# Values estimated by a neural network for known or invented materials

CaMgAs2 (P4/nmm); ML-r2SCAN+rVV10; reflectance (633 nm): 37.5 %
monoclinic Ba<sub>3</sub>Pt<sub>2</sub>Mg<sub>4</sub> (C2/m); ML-DFT (r2SCAN); reflectance (633 nm): 59.5 %
hexagonal Mg<sub>4</sub>Cu<sub>2</sub>AlGe (P-6m2); ML-DFT (r2SCAN); reflectance (633 nm): 65.2 %
orthorhombic Ba<sub>2</sub>In<sub>7</sub>Ga<sub>5</sub>Sn<sub>5</sub>Bi<sub>7</sub> (Imm2); ML-DFT (r2SCAN); reflectance (633 nm): 70.2 %
orthorhombic TiCoRh (Amm2); ML-DFT (r2SCAN); reflectance (633 nm): 58.7 %
CaAuZn (Imm2); ML-DFT (r2SCAN); reflectance (633 nm): 60.3 %
cubic Ca<sub>4</sub>AlNiPd<sub>7</sub> (Fm-3m); ML-DFT (r2SCAN); reflectance (633 nm): 59.0 %
Y2Sc3Zn2 (R3m); ML-DFT (r2SCAN); reflectance (633 nm): 51.7 %
hexagonal VTa<sub>2</sub>GaC<sub>2</sub> (P6<sub>3</sub>/mmc); ML-DFT (r2SCAN); reflectance (633 nm): 52.4 %
tetragonal Y<sub>4</sub>AlTe<sub>5</sub> (I4/mmm); ML-r2SCAN+rVV10; reflectance (633 nm): 25.7 %
Sc4Pd5In (P4/mmm); ML-DFT (r2SCAN); reflectance (633 nm): 55.1 %
tetragonal LaPtCuSb<sub>2</sub> (P4/nmm); ML-DFT (r2SCAN); reflectance (633 nm): 49.9 %
orthorhombic ScRhGeNi (Pmmm); ML-DFT (r2SCAN); reflectance (633 nm): 51.9 %
monoclinic CaAu<sub>3</sub>Sn<sub>3</sub> (P2<sub>1</sub>/m); ML-DFT (r2SCAN); reflectance (633 nm): 65.9 %
ScTi4Si5 (P4/mmm); ML-DFT (r2SCAN); reflectance (633 nm): 51.6 %
orthorhombic Sc<sub>2</sub>GaSi<sub>2</sub>GePt<sub>15</sub> (Amm2); ML-DFT (r2SCAN); reflectance (633 nm): 57.5 %